Properties predicted by machine learning for real and hypothetical materials

BaSbO2Cl in Cmcm, (130) surface, from the bulk band edges; ML-r2SCAN; ionization potential: 5.0 eV
Ba2GeO4 in No. 70, native oxygen interstitial; ML-r2SCAN with HSE06 band edges (remark: further charges may be stable); transition level above valence band (0/-1): 2.7 eV
Fe2MoRh4 in No. 223; ML-r2SCAN; formation energy: -0.1 eV per atom
CsYScCu3Te5 in I-4; ML-r2SCAN+rVV10; mean electron effective mass: 1.0 electron masses
Hf0.56Al0.44O1.48N0.2 glass; ML-r2SCAN+rVV10 (remark: a learned potential made the glass); Young's modulus: 160 GPa
SiGe (Ge fraction 0.4375)/SiGe (Ge fraction 0.5) (substrate: Ge0.9Sn0.1(001)); ML-HSE06+SOC (remark: this method failed a lab check); electron barrier from the first layer into the second: 0.1 eV
NiTh2S4 in No. 4; ML-DD-r2SCANH with spin-orbit coupling; estimated band gap: 1.4 eV
a-SiO2 with a Ni3Be overlayer; ML-r2SCAN (remark: a learned potential made the glass; this method failed a lab check); effective work function: 4.4 eV